# Approximate values from a learned model for real and hypothetical materials (not simulated directly)

- KScGeS3 (space group P21/m): ML-r2SCAN + SOC linear spin-splitting coefficient of the conduction band 0.0000 eV Å